Values estimated by a neural network:

ML-r²SCAN+rVV10 run on PdBi2/ML PtSe2 contact finished: work of adhesion W_adh for rigid separation = 0.43 J/m^2
ML-r²SCAN+rVV10 run on TaC(100)/ML BiOI contact finished: work of adhesion W_adh for rigid separation = 0.48 J/m^2